Estimates for ideal, clean interfaces

| Compound | Functional | Remark | Result |
|---|---|---|---|
| cubic NaCl(110) with a tetragonal TiSb$_2$(110) overlayer | surrogate r2SCAN+rVV10 | this method failed a lab check: work of separation | work of separation per unit area 0.39 J m⁻² |
| hexagonal MnTe(0001) with a hexagonal YSi$_2$(10$\bar{1}$1) overlayer | surrogate r2SCAN+rVV10 | this method failed a lab check: work of separation | work of separation per unit area 0.63 J m⁻² |
| cubic Ti$_3$InN(100) with a hexagonal Be(10$\bar{1}$1) overlayer | surrogate r2SCAN+rVV10 | - | work of separation per unit area 3.11 J m⁻² |
| film of Pd(111) on B-ended W$_2$B(001) | surrogate r2SCAN+rVV10 | this method has passed no lab check, and failed one on pairs that react | interface separation energy 4.35 J m⁻² |
| orthorhombic BeO$_2$H$_2$(011) with a cubic Fe(100) overlayer | surrogate r2SCAN+rVV10 | this method failed a lab check: work of separation | work of separation per unit area 0.43 J m⁻² |
| P6/mmm AlB2(0001) on Pm-3m LaZn(100) | surrogate r2SCAN+rVV10 | - | work of separation per unit area 3.32 J m⁻² |
| cubic HoS(100) with a cubic LuRh$_2$(100) overlayer | surrogate r2SCAN+rVV10 | - | work of separation per unit area 2.33 J m⁻² |
| cubic Mg$_2$Si(111) with a cubic CeO$_2$(111) overlayer | surrogate r2SCAN+rVV10 | - | work of separation per unit area 1.19 J m⁻² |
| cubic Al(110) with a hexagonal Pt$_2$Ge(10$\bar{1}$0) overlayer | surrogate r2SCAN+rVV10 | - | work of separation per unit area 3.51 J m⁻² |
| cubic GeTe(100) with a cubic CoCr$_2$O$_4$(100) overlayer | surrogate r2SCAN+rVV10 | - | work of separation per unit area 1.3 J m⁻² |
| Fm-3m CeO2(110) on I-42m Cu2ZnGeS4(110) | surrogate r2SCAN+rVV10 | - | work of separation per unit area 0.76 J m⁻² |
| cubic Na$_2$Se(111) with a cubic MgAu(111) overlayer | surrogate r2SCAN+rVV10 | this method failed a lab check: work of separation | work of separation per unit area 0.94 J m⁻² |